Estimated by a model fitted to DFT

Compound & Method & Remark & Work of separation [J m⁻²] \\
\hline
Gd₂BiO₂(103) [I4/mmm] on an AlP(110) [F4̄3m] substrate & estimated r2SCAN+rVV10 & this method failed a lab check: work of separation & 1.12 \\